Machine-learning estimates, not calculations

At the ML-HSE06 hybrid DFT level, an Y<sub>Hf</sub>-S<sub>O</sub> pair in monoclinic HfO<sub>2</sub> (space group P2<sub>1</sub>/c) (remark: shallow levels aren't counted) shows a trap level E<sub>t</sub> − E<sub>v</sub> (-/2-) of 5.67 eV.
According to ML-predicted HSE06 hybrid DFT, a Zn<sub>Al</sub>-Mn<sub>Al</sub> pair in sapphire (Al<sub>2</sub>O<sub>3</sub>) (remark: shallow levels aren't counted) has a trap level E<sub>t</sub> − E<sub>v</sub> (-/2-) of 4.11 eV.
At the ML-predicted HSE06 hybrid DFT level, an Ag<sub>Ge</sub>-Ag<sub>Ge</sub> pair in alpha-quartz GeO<sub>2</sub> (space group P3<sub>1</sub>21) (remark: shallow levels aren't counted) shows a trap level E<sub>t</sub> − E<sub>v</sub> (-/2-) of 2.37 eV.
According to ML-HSE06 hybrid DFT, Cd on Mg's site next to interstitial Co in MgO (space group Fm-3m) (remark: shallow levels aren't counted) has a trap level E<sub>t</sub> − E<sub>v</sub> (0/-) of 5.86 eV.
According to surrogate HSE06 hybrid DFT, a Na<sub>i</sub>-Si<sub>O</sub> pair in Hf1 O4 Zr1 (space group Pc) (ordered arrangement of the alloy atoms) (remark: shallow levels aren't counted) has a trap level E<sub>t</sub> − E<sub>v</sub> (-/3-) of 5.43 eV.
At the surrogate HSE06 hybrid DFT level, interstitial F next to interstitial N in 4H-SiC (space group P63mc) (remark: shallow levels aren't counted) shows a trap level E<sub>t</sub> − E<sub>v</sub> (0/-) of 2.01 eV.
According to ML-HSE06 hybrid DFT, a V<sub>Ga</sub>-Mg<sub>In</sub> pair in CuAu-I ordered InGaAs<sub>2</sub> (space group P-4m2) (ordered arrangement of the alloy atoms) (remark: shallow levels aren't counted) has a trap level E<sub>t</sub> − E<sub>v</sub> (0/-) of 0.06 eV.
At the ML-estimated HSE06 hybrid DFT level, a Be<sub>i</sub>-Mo<sub>In</sub> pair in bixbyite In<sub>2</sub>O<sub>3</sub> (remark: shallow levels aren't counted) shows a trap level E<sub>t</sub> − E<sub>v</sub> (3+/2+) of 2.28 eV.
According to ML-predicted HSE06 hybrid DFT, a Zr<sub>Sc</sub>-S<sub>O</sub> pair in bixbyite Sc<sub>2</sub>O<sub>3</sub> (remark: shallow levels aren't counted) has a trap level E<sub>t</sub> − E<sub>v</sub> (0/-) of 4.99 eV.
According to ML-HSE06 hybrid DFT, a Ni<sub>i</sub>-Ti<sub>Ga</sub> pair in α-GaN (remark: shallow levels aren't counted) has a trap level E<sub>t</sub> − E<sub>v</sub> (+/0) of 2.66 eV.
According to estimated HSE06 hybrid DFT, a V<sub>O</sub>-Cd<sub>La</sub> pair in hexagonal La<sub>2</sub>O<sub>3</sub> (space group P-3m1) (remark: shallow levels aren't counted) has a trap level E<sub>t</sub> − E<sub>v</sub> (0/-) of 4.02 eV.
At the ML-HSE06 hybrid DFT level, a Te<sub>O</sub>-Mg<sub>Ti</sub> pair in anatase (TiO<sub>2</sub>) (remark: shallow levels aren't counted) shows a trap level E<sub>t</sub> − E<sub>v</sub> (6+/4+) of 1.27 eV.